Estimated by a model fitted to DFT

monoclinic HfO2 (P21/c), Fe on Hf's site next to a vacancy of O; ML-predicted HSE06 (remark: shallow levels aren't counted); acceptor level (0/−1) below Ec 1.34 eV
3C-SiC (F-43m, cubic), carbon-on-silicon antisite defect paired with substitutional platinum on the carbon site; ML-HSE06; association energy (positive = bound) for (C(Si)-Pt(C))^× from C(Si)^× + Pt(C)^× 2.37 eV
θ-Al2O3 (C2/m, monoclinic), vacancy-assisted diffusion of substitutional arsenic on oxygen sites, 1- charge state; ML-estimated r2SCAN; migration barrier 4.17 eV
diamond cubic Si (Fd-3m), interstitial Co next to interstitial N; estimated HSE06; association energy (positive = bound) for neutral defects 1.79 eV